These calculated values have been blurred a little, so none is exact

Calculations on beryllium at a gallium site beside aluminum in place of one gallium atom in wurtzite GaN with approximate HSE06 yield a transition level below conduction band (0/-1) of 2.63 eV.